Estimates, from a fitted model

Columns: ML-estimated forbidden gap [eV]; ML-estimated total thermal conductivity [W/(cm K)]; ML-estimated compression modulus [GPa]
Hg2Tl3AgSe12 | 1.1 0.0051 31.1
Mn2CoO4 | 1.8 0.052 172
Rb2KScI6 | 2.8 0.0054 11.9
PdSe2O7 | 2.2 0.051 21.0
LiB2H7 | 8.2 0.0397 12.3
Fe2.63Ti0.37O4 | 1.5 0.0436 177
LiTm(Te2O5)2 (space group P4_2/nbc, No. 133) | 3.9 0.0111 44.2
Rb2AgBiBr4.1I1.9 | 2.1 0.00311 21.1